Calculated results with some random noise added

Formula & System & Theory & Remark & Binding energy evaluated at the conduction band's bottom [eV] \\
\hline
monoclinic HfO2 & Sn on Hf's site next to Ta on Hf's site & approximate HSE06 & some electrons of Sn_Hf–Ta_Hf(-3) may be the host's own & -0.17 \\